Ba(110) deposited on rutile-type SnO₂(110) was studied in ML-r2SCAN+rVV10 with HSE06 band edges, where its electron barrier height equals -0.73 eV.
Within an ML model of a dielectric-dependent hybrid + SOC, the SrZrₓTi₁₋ₓO₃ (x = 0.5)/AgTaO₃ heterojunction (substrate: NdScO₃(001)) (remark: this method failed a lab check) is found to have a valence band discontinuity ΔE_v (positive if higher in SrZr₀.₅Ti₀.₅O₃) of -0.75 eV.
Within ML-r2SCAN, cubic Li₆GeO₄Br₂ (F4̄3m) is found to have an electron effective mass of 0.49 m₀.
Au(001) deposited on shcherbinaite-type V₂O₅(001) was studied in ML-r2SCAN+rVV10 with HSE06 band edges, where its electron barrier height equals 0.55 eV.
The (031) facet of orthorhombic Ni₅Ge₄ (Pnma) was studied in ML-PBEsol, where its WF equals 4.82 eV.
Within ML-r2SCAN+rVV10, non-crystalline Si₀.₆₇Ta₀.₂₁Al₀.₁₂O₁.₈₄N₀.₁₄ (remark: a learned potential made the glass) is found to have a ΔE_form of -2.81 eV/atom.
Within ML-r2SCAN, the (010) facet of orthorhombic YNiAu (Cmcm) is found to have a WF of 4.29 eV.
trigonal Mg₂AlN₂ (P3̄m1) was studied in ML-r2SCAN, where its estimated bandgap equals 0.00 eV.
Within ML-r2SCAN, Al₂O₃ covered by crystalline Ni₃Ti, with 2 interfacial O atoms per nm² (remark: a learned potential made the glass) is found to have a work of separation W_sep without relaxation of 3.07 J m⁻².
Within ML-r2SCAN+rVV10 with HSE06 band edges, Tl(0001) deposited on orthorhombic perovskite-type YAlO₃(100) is found to have an electron barrier height of 2.99 eV.
tetragonal La₂MnRu₄Bi₃ (P4̄m2) was studied in ML-r2SCAN, where its bulk modulus B equals 111 GPa.
Within ML-r2SCAN, a dilute Ge dopant in cubic Ir (Fm3̄m) is found to have a ΔH_sol (elemental solute reference) of 0.46 eV.
LaPtGa2 (Pbcm) was studied in ML-r2SCAN, where its enthalpy of formation equals -0.96 eV/atom.
Zr on Gd's site in Gd2NbO5 (P4332) was studied in ML-HSE06 (remark: further charges may be stable), where its (0/−) thermodynamic transition level above the valence band edge equals 2.04 eV.
Within ML-r2SCAN, the (110) facet of tetragonal Sr₄LaAg₅ (P4/mmm) is found to have a γ_surf of 0.58 J m⁻².
Pa-3 PtP2(110) on Fm-3m PbS(100) was studied in ML-r2SCAN+rVV10 with HSE06 band edges, where its valence band discontinuity ΔE_v (positive if higher in PtP₂) equals -0.39 eV.